# Values estimated by a neural network for materials that may not exist

orthorhombic NiSiN2 in Pna21, (210)-oriented surface
functional: ML-r2SCAN+rVV10
surface energy: 2.3 J/m²

monoclinic La4Ni3O12 in C2/m
functional: ML-r2SCAN, without spin-orbit coupling, over all directions
mean electron mass: 1.4 electron masses